Estimated by a model fitted to DFT

α-quartz GeO2 (P3121), Ge on O's site next to a vacancy of O by surrogate HSE06 (remark: shallow levels aren't counted) -> transition level above valence band (+1/0) 2.65 eV